This document contains no calculations or measurements, only machine-learned estimates of what each named method would give. Some random noise has been added.

The film-substrate work of separation (including relaxation, with the impurity remaining on the surface where it is more stable) for W(110) on V-ended V3Si(001) (A15 structure) with 8.0 atoms of Ti per square nanometre where the two meet (remark: not checked against measurements), according to ML-estimated r2SCAN, is about 4.7 J/m2.
Using ML-estimated HSE06, we find that the binding energy for HfZrO4 with Ti at an interstitial site sitting right next to C occupying one Zr site (remark: all defects neutral) is 3.75 eV.
For TiN(001) in contact with C40-type TaSi2(10-11) across an interface containing B at 7.2 atoms per nm² (remark: this method has passed no lab check, and failed one on pairs that react), ML-estimated r2SCAN+rVV10 gives the relaxed film-substrate work of separation as about 1.7 J/m2.
The table lists the ML-estimated HSE06 pair binding energy (neutral charge states, negative if unbound) for SiGe with the Sr_Ge substitutional defect sitting right next to interstitial Cr as 2.59 eV.
If you need the segregation energy (dopant energy at the best interface site minus that inside the semiconductor) for the Ag_i defect at an interface site in the HfGe (FeB type)/Ge(110) stack (remark: an idealized interface), ML-estimated r2SCAN gives about -1.7 eV.
For a system consisting of Nb(110) on Ru-ended RuSi(111) (caesium chloride structure) with 12.8 atoms/nm² of Cl trapped beneath the film (remark: not checked against measurements), the ML-estimated r2SCAN interfacial work of separation (both surfaces relaxed, impurity retained by the one that binds it more strongly) is 0.4 J/m2.
If you need the neutral-state binding energy for the S adatom paired with Sb at a site normally held by Se at nearest-neighbour distance in monolayer WSe2, ML-estimated HSE06 gives 1.1 eV.
The ML-estimated r2SCAN relaxed work of adhesion for a film of Co(0001) on SiO2(101) (α-cristobalite structure) with 4.9e14 atoms/cm² of Cr at the interface (remark: not checked against measurements) is 0.6 J/m².
With exchange and correlation described by ML-estimated r2SCAN+rVV10, the relaxed interfacial work of separation for a layer of In(101) on a substrate of Ni2Si(210) (Co2Si structure) with H at 0.25 monolayer coverage sandwiched between them (remark: this method has passed no lab check, and failed one on pairs that react) is 1.7 J/m².
Here the neutral-pair binding energy for a defect pair in SiGe, ordered as zinc blende (the real alloy is random) with substitutional Al on the Si site next to Fe at an interstitial site is given by ML-estimated HSE06 as about 1.56 eV.
ML-estimated r2SCAN+rVV10 puts the work of separation (relaxed separated slabs minus the joined interface, per unit area, with the impurity on its preferred side) for the Ni(001)/RuO2(110) (rutile structure) boundary decorated with 0.69 ML of S (remark: this method has passed no lab check, and failed one on pairs that react) at 0.56 J/m².
Here the dopant segregation energy for Sn on a host lattice site at an interface site in the Sr/Si(110) stack (remark: an idealized interface) is given by ML-estimated r2SCAN as -1.37 eV.
System: the Cu_i defect at the interface between Y (hcp) and Si(111) (remark: an idealized interface); functional: ML-estimated r2SCAN; dopant segregation energy (positive if the dopant prefers the semiconductor interior to every interface site): about -2.34 eV.
Note that the ML-estimated HSE06 total association energy (energy released when the vacancy and all dopants come together, all species neutral) for a vacant site bordered by four Te in substitutional positions in silicon is 11.2 eV.
As for P on the Si sublattice at the Nb3Rh/Si(001) interface (remark: an idealized interface), the segregation energy (negative when the best interface site is more stable than a site inside the semiconductor) with ML-estimated r2SCAN comes out at -0.57 eV.
Method: ML-estimated r2SCAN+rVV10; property: relaxed separation energy per unit area; structure: Al3Sc(111) bonded to Zr-ended aluminium diboride-type ZrB2(0001) with H at 12.4 atoms per nm² in between (remark: this method has passed no lab check, and failed one on pairs that react); value: 1.85 J/m².
For a dopant-vacancy complex of composition B2As2V in Si (remark: all defects neutral), the total cluster binding energy at the ML-estimated HSE06 level of theory is 4.95 eV.
Property: defect-defect binding energy; system: a pair of adjacent defects in SrTiO3 comprising the Mo-on-Sr substitution and the Bi-on-O substitution (remark: all defects neutral); ML-estimated HSE06 value: 5.0 eV.
